Task: estimate the ML-r²SCAN+rVV10 result for Rb4La3PaAu2S9 [Cm].
Answer: density of states at the Fermi level with spin-orbit coupling 0.371 per eV per atom

Task: estimate the ML-r²SCAN+rVV10 result for tetragonal BiSnW₈ [I4mm].
Answer: density of states at the Fermi level with spin-orbit coupling 0.428 per eV per atom